According to ML-r²SCAN, tetragonal ErPd4N2 (erbium palladium nitride) (space group P42/mnm) has an electrical resistivity at 300 K of 54 micro-ohm cm.
According to ML-r²SCAN, PtCuAgIn(1 1 0) surface (space group F$\bar{4}$3m, No. 216) has a workfunction of 4.6 eV.
According to ML-r2SCAN+rVV10, 58.4HfO$_{2}$-12.4Al$_{2}$O$_{3}$-19.1MgO-10.1SrO glass (mol%) (remark: a learned potential made the glass) has a mass per unit volume of 7.0 g/cc.
At the ML-r²SCAN level, the O-terminated diamond (100)–Hf$_{5}$Ge$_{3}$ interface shows a specific interfacial energy of -4.7 J/m².